Ti2RhPt5 (space group Pbam)
functional: ML-r²SCAN
absorptive part of the interband relative permittivity at 5 eV: 7.14

tetragonal Ni5Co4Rh (space group P4/mmm)
functional: ML-r²SCAN
absorptive part of the interband relative permittivity at 5 eV: 4.69

orthorhombic Ba2Mg3ZnS2 (space group Amm2)
functional: ML-r²SCAN
absorptive part of the interband relative permittivity at 5 eV: 3.72

hexagonal CaCo3Sn4Ge3 (space group P-6m2)
functional: ML-r²SCAN
absorptive part of the interband relative permittivity at 5 eV: 10.6